Estimates for ideal, clean interfaces

ML-r2SCAN+rVV10 predicts that Pm-3m ThRh3(110) on R-3 CaSnO3(01-12) (remark: this method failed a lab check: work of separation) has an ideal work of separation of 2.27 J m⁻².

ML-r2SCAN+rVV10 predicts that a film of C2/m Ni3Sn4(001) on P-3m1 SrZn2As2(0001) (remark: this method failed a lab check: work of separation) has an ideal work of separation of 1.11 J m⁻².

ML-r2SCAN+rVV10 predicts that a film of I-42d CdSnP2(110) on I-42d ZnGeAs2(110) has an ideal work of separation of 1.64 J m⁻².

ML-r2SCAN+rVV10 predicts that a film of Pm-3m TbHg(110) on Pm-3m SrMnO3(110) (remark: this method failed a lab check: work of separation) has an ideal work of separation of 2.97 J m⁻².